Machine-learning estimates, not calculations

Crystal, Functional, Remark, Ideal work of separation [J m⁻²]
cubic LaBi(100)/cubic CsBr(110) interface, ML-r²SCAN+rVV10, this method failed a lab check: work of separation, 0.3
cubic LuRh2(110)/rhombohedral TlSbTe2(10-14) interface, ML-r²SCAN+rVV10, this method failed a lab check: work of separation, 2.4
cubic Cr3Si(110)/orthorhombic YF3(010) interface, ML-r²SCAN+rVV10, this method failed a lab check: work of separation, 1.2
orthorhombic Ni2Si(101)/orthorhombic YGe(111) interface, ML-r²SCAN+rVV10, -, 2.7
cubic Pt(111)/orthorhombic PdF4(110) interface, ML-r²SCAN+rVV10, this method failed a lab check: work of separation, 1.4
I-42d MgGeAs2(001) on P4/nmm LaSF(001), ML-r²SCAN+rVV10, -, 0.8
cubic Pd3Sn(111)/cubic MgPd(111) interface, ML-r²SCAN+rVV10, -, 2.7
cubic ScSb(100)/cubic PrB6(111) interface, ML-r²SCAN+rVV10, -, 1
tetragonal TiSb2(101)/orthorhombic Cu3Ge(100) interface, ML-r²SCAN+rVV10, -, 1.8
cubic HfN(100)/rhombohedral CaUO4(01-12) interface, ML-r²SCAN+rVV10, this method failed a lab check: work of separation, 2.9
tetragonal ThOSe(001)/tetragonal ZnAl2Se4(001) interface, ML-r²SCAN+rVV10, -, 0.7
P42/mnm CoGa3(111) on Pm-3m TmTl(111), ML-r²SCAN+rVV10, -, 2.5
orthorhombic YScO3(100)/orthorhombic Sc2Se3(001) interface, ML-r²SCAN+rVV10, -, 1.4
rhombohedral RbLuO2(10-14)/trigonal SiO2(10-11) interface, ML-r²SCAN+rVV10, -, 1.5
cubic LaNi2(111)/cubic Fe(110) interface, ML-r²SCAN+rVV10, -, 2.9
cubic Au(110)/cubic NdZn(100) interface, ML-r²SCAN+rVV10, -, 3.2
orthorhombic NiSi(011)/trigonal HfSe2(0001) interface, ML-r²SCAN+rVV10, this method failed a lab check: work of separation, 0.6
cubic NdZn(110)/tetragonal Sn(110) interface, ML-r²SCAN+rVV10, -, 1.9
cubic Xe(110)/rhombohedral RbNdSe2(10-14) interface, ML-r²SCAN+rVV10, -, 0.1
cubic MgAu(110)/tetragonal BaHBr(001) interface, ML-r²SCAN+rVV10, this method failed a lab check: work of separation, 0.4
hexagonal Ru(10-10)/tetragonal BaAl2Te4(100) interface, ML-r²SCAN+rVV10, this method failed a lab check: work of separation, 2.1
cubic Ni3Ge(111)/tetragonal Mo5Ge3(101) interface, ML-r²SCAN+rVV10, -, 3.4
tetragonal PbClF(001)/rhombohedral KNO3(11-20) interface, ML-r²SCAN+rVV10, -, 0.3
hexagonal Os(0001)/orthorhombic PdGe(111) interface, ML-r²SCAN+rVV10, -, 3.6